All values below are estimates from a machine-learned model of what the named method would give, not calculations or measurements. Some random noise has been added.

In this work, the binding energy (separated minus paired, all defects neutral) for a vacancy left by a missing O atom directly beside a single Bi atom replacing O in Hf0.5Zr0.5O2 in hafnia's polar orthorhombic form, with Hf and Zr in alternate (001) planes at the ML-estimated HSE06 level is 3.3 eV.
At the ML-estimated HSE06 level, the pair stabilization energy (energy saved by combining two neutral defects into a neutral complex) for the Se monovacancy as a nearest neighbour of one F atom in place of a host Se atom in bulk 2H-WSe2 is 0.4 eV.
As for the W(110)/Ta2C(01-11) (anti-CdI2 structure) stack with an amount of O equivalent to 0.58 ML between the layers (remark: not checked against measurements), the film-substrate work of separation (including relaxation, with the impurity remaining on the surface where it is more stable) with ML-estimated r2SCAN comes out at 2.34 J/m².
The neutral complex binding energy that ML-estimated HSE06 assigns to the nearest-neighbour configuration of Li at an interstitial site and the H interstitial in SnO2 (P42/mnm) is 0.8 eV.
The dopant segregation energy (best interface site relative to the semiconductor interior, negative if the interface is preferred) for an interface between Sr5Si3 and SiGe(001) containing a single F interstitial (remark: an idealized interface), according to ML-estimated r2SCAN, is about -4.3 eV.
Entry for a pair of adjacent defects in rutile SnO2 comprising the Ca-on-Sn substitution and substitutional Ti on the Sn site: ML-estimated HSE06 defect-pair binding energy (all species neutral, positive for attraction) = 0.8 eV.
Based on ML-estimated HSE06, the binding energy for the nearest-neighbour configuration of substitutional Cr on the Mo site and vanadium on the Mo sublattice in monolayer MoSe2 (remark: all defects neutral) is estimated at 0.9 eV.
At the ML-estimated r2SCAN level, the minimum segregation energy (interface minus semiconductor interior, at the most favourable site) for the HfSn/SiGe(110) heterointerface hosting a single Co interstitial (remark: an idealized interface) is -2.9 eV.
For the relaxed work of separation of baddeleyite-type ZrO2(111) coated with Cr(110), with 10.1 atoms/nm² of H at the boundary (remark: not checked against measurements), ML-estimated r2SCAN yields 1.1 J/m².
In the case of the Pt(001)-on-lithium niobate-type LiTaO3(10-10) interface carrying a sheet density of 1.3e15 S atoms per cm² (remark: this method failed a lab check: a work of adhesion's change between two substrates), the impurity-modified work of separation from ML-estimated r2SCAN+rVV10 is about 0.4 J/m2.
At the ML-estimated r2SCAN level, the relaxed separation work (lower of the values for leaving the impurity on the film or on the substrate) for the Ni(111)/Hf-ended orthorhombic perovskite-type SrHfO3(010) junction incorporating Cl at 10.0 atoms per nm² (remark: not checked against measurements) is 0.2 J/m².
The entry for B on the Si sublattice at the boundary between SiGe(001) and a film of Ir2Si (Co2Si type) (remark: an idealized interface) records the ML-estimated r2SCAN dopant segregation energy (best interface site relative to the semiconductor interior, negative if the interface is preferred) as -0.2 eV.
